TlAlTiO4 (space group P4/nmm), (102) surface, from the bulk band edges; ML-r2SCAN; IP 6.30 eV
CuIn3P2S2 (space group P-4m2), (001) slab, from the bulk band edges; ML-HSE06; IP 5.75 eV
Sr5ZnO6 (space group C2/m), (10-1) slab, from the bulk band edges; ML-HSE06; IP 4.59 eV
K2Pd(NO3)4 (space group P21/c), (100) slab, from the bulk band edges; ML-HSE06; IP 7.23 eV
RbAg2Sc3Te6 (space group C2/m), (31-2) slab, from the bulk band edges; ML-HSE06; IP 4.65 eV
CdSb2S3Br2 (space group P21), (010) slab, from the bulk band edges; ML-r2SCAN+rVV10; IP 6.48 eV
NiSbO4 (space group I41md), (110) slab, from the bulk band edges; ML-r2SCAN; IP 7.46 eV
BaSeO3 (barium selenite) (space group P21/m), (010) slab, from the bulk band edges; ML-r2SCAN; IP 6.35 eV